Output of a DFT surrogate.

With ML-DFT-r2SCAN, we obtain for Nb₃Rh on top of CdZnTe₂(001) an interface energy of 0.9 J m⁻². With ML-r²SCAN+rVV10, we obtain for Mg/La-doped SiO₂ glass (15 cation % Mg and 9 cation % La) (remark: a learned potential made the glass) a Young's modulus of elasticity of 71 GPa.